Compound	Space group	Functional	Spin polarisation of current [%]
WFe4In	F-43m	ML-r2SCAN meta-GGA	9
V4AcC	P6/mmm	ML-r2SCAN meta-GGA	2
Au3W2Pd4Ni8In6Nb	P1	ML-r2SCAN meta-GGA	7
Ga5Cr	Cmme	ML-r2SCAN meta-GGA	7
CoPd4Ag4	I4/mmm	ML-r2SCAN meta-GGA	42
Ru3CuSr4O12	I4/mmm	ML-r2SCAN+U	-68
In3CuSr3	C2/m	ML-r2SCAN meta-GGA	5
Ac3Pu2O10	I4/mmm	ML-r2SCAN meta-GGA	100
Mo6Si5	I41/acd	ML-r2SCAN meta-GGA	1
PdMnB	Fdd2	ML-r2SCAN meta-GGA	30
FeOBr4	Cmmm	ML-r2SCAN+rVV10	17
CaNiSe3	R-3c	ML-r2SCAN+U	83